{"compound": "MgSi₃Ni₂Sn₃", "space_group": "Pmmn, No. 59", "method": "ML-DFT (r2SCAN)", "formation energy [eV/atom]": -0.06}
{"compound": "Se solute in hcp Co at 800 K", "method": "ML-DFT (r2SCAN)", "free energy of segregation to grain boundaries [eV]": -0.70}
{"compound": "SnO₂(N₂O₄)", "space_group": "P2₁, No. 4", "system": "Si at the N position", "method": "ML-r2SCAN with HSE06 band edges", "remark": "further charges may be stable", "transition level above valence band (0/-1) [eV]": 2.17}
{"compound": "antimony", "space_group": "R3̄m, No. 166", "system": "Se at infinite dilution", "method": "ML-r2SCAN+rVV10", "heat of solution from its element [eV]": -0.07}
{"compound": "BaVO₃Br", "space_group": "Pbcm, No. 57", "method": "ML-DFT (r2SCAN)", "remark": "without LO-TO splitting", "highest zone-center phonon frequency [cm-1]": 976}
{"compound": "Ge₁₆Sb₁₃Te₇₁ glass", "method": "ML-r2SCAN+D3", "remark": "a learned potential made the glass", "formation energy [eV/atom]": 0.05}
{"compound": "AlAs0.25P0.75/Cd0.125Mg0.875S0.625Se0.375 on GaAs(001)", "method": "ML-HSE06 + spin-orbit coupling", "remark": "this method failed a lab check", "hole barrier from the first layer into the second [eV]": 1.32}
{"compound": "Ga₂GePo (213) surface", "space_group": "I4̄2d, No. 122", "method": "ML-DFT (r2SCAN)", "work function [eV]": 4.37}
{"compound": "Ca₇Hf₄CuO₁₆", "space_group": "P6₃/m, No. 176", "method": "ML-DFT (r2SCAN)", "static dielectric constant": 22.2}
{"compound": "Zr2Sc5ZnGa4", "space_group": "Pmm2", "method": "ML-DFT (r2SCAN)", "bulk modulus [GPa]": 89}
{"compound": "Zr₇Ti₇C₈", "space_group": "Amm2, No. 38", "method": "ML-DFT (r2SCAN)", "estimated band gap [eV]": 0.00}
{"compound": "Nb4N5 on F-terminated diamond(111)", "method": "ML-r2SCAN with HSE06 band edges", "remark": "this method failed a lab check", "electron barrier [eV]": 0.71}